Machine-learning estimates, not calculations

Crystal & Theory & Remark & W$_{sep}$ [J/m2] \\
\hline
niobium-germanium(111) (Pm$\bar{3}$n)/BaMg$_{2}$P$_{2}$(0001) (P$\bar{3}$m1) & ML-predicted r2SCAN+rVV10 & this method failed a lab check: work of separation & 2.38 \\
Ti$_{5}$Si$_{4}$(100) (P4$_{1}$2$_{1}$2)/RbDyS$_{2}$(0001) (R$\bar{3}$m) & ML-predicted r2SCAN+rVV10 & this method failed a lab check: work of separation & 0.41 \\
gallium nitride (11$\bar{2}$0)–AgMg(110) interface & ML-predicted r2SCAN+rVV10 & this method failed its lab check & 1.72 \\
silver(100) (Fm$\bar{3}$m)/osmium(10$\bar{1}$1) (P6$_{3}$/mmc) & ML-predicted r2SCAN+rVV10 & - & 3.24 \\
BaPd(010) (Cmcm)/zirconium tritelluride (001) (P2$_{1}$/m) & ML-predicted r2SCAN+rVV10 & - & 1.09 \\
molybdenum(111) (Im$\bar{3}$m)/Nb$_{3}$Au(111) (Pm$\bar{3}$n) & ML-predicted r2SCAN+rVV10 & - & 5.6 \\
yttrium phosphide (100) (Fm$\bar{3}$m)/gallium arsenide (100) (F$\bar{4}$3m) & ML-predicted r2SCAN+rVV10 & this method failed a lab check: work of separation & 1.25 \\
titanium disilicide (010) (Cmcm)/ScNi$_{2}$(111) (Fd$\bar{3}$m) & ML-predicted r2SCAN+rVV10 & - & 4.24 \\
nickel(111) (Fm$\bar{3}$m)/cesium tellurium chloride (100) (Fm$\bar{3}$m) & ML-predicted r2SCAN+rVV10 & this method failed a lab check: work of separation & 0.36 \\
CoSn(20$\bar{2}$1) (P6/mmm)/scandium diboride (0001) (P6/mmm) & ML-predicted r2SCAN+rVV10 & - & 3.55 \\
ZrNi$_{3}$(10$\bar{1}$0) (P6$_{3}$/mmc)/Cu$_{6}$Sn$_{5}$(110) (C2/c) & ML-predicted r2SCAN+rVV10 & - & 3.32 \\
lanthanum hexaboride (111) (Pm$\bar{3}$m)/ScPd$_{3}$(111) (Pm$\bar{3}$m) & ML-predicted r2SCAN+rVV10 & - & 3.51 \\
silicon(100) (Fd$\bar{3}$m)/neodymium oxide (0001) (P$\bar{3}$m1) & ML-predicted r2SCAN+rVV10 & - & 1.32 \\
Cu$_{3}$Sn(001) (Pmmn)/VIr$_{3}$(100) (Pm$\bar{3}$m) & ML-predicted r2SCAN+rVV10 & - & 3.92 \\
P42/mnm RuO2(110) on F-43m AgI(110) & ML-predicted r2SCAN+rVV10 & this method failed a lab check: work of separation & 0.76 \\
ruthenium diboride (100) (Pmmn)/BaAgP(10$\bar{1}$2) (P6$_{3}$/mmc) & ML-predicted r2SCAN+rVV10 & this method failed a lab check: work of separation & 1.91 \\